All results below come from a machine-learned surrogate that estimates what the named method would give; none is a calculation or measurement. Some random noise has been added.

For Be on the Si sublattice at the interface of Sb (arsenic type) on Si (111) (remark: an idealized interface), we find the ML-r²SCAN dopant segregation energy (best interface site relative to the semiconductor interior, negative if the interface is preferred) to be -0.9 eV.
In the case of N occupying one Si site where CaGe (CrB type) meets Si (001) (remark: an idealized interface), the bulk-to-interface transfer energy (dopant energy at the best interface site minus that in the semiconductor) from ML-r²SCAN is -1.23 eV.
As for a single Zr interstitial at the interface between a-Lu₀.₈Ti₀.₂O₁.₆ and Si (001) (remark: an idealized interface; a learned potential made the glass), the segregation energy (final minus initial energy as the dopant leaves the semiconductor interior for the best interface site) with ML-r²SCAN comes out at -1.46 eV.
Method: ML-r²SCAN; property: segregation energy per atom (most stable interface position minus a position inside the semiconductor); structure: the TiGa₃ (relaxed from COD 1533859)/Si (001) interface with Sb on the Si sublattice (remark: an idealized interface); value: -0.3 eV.
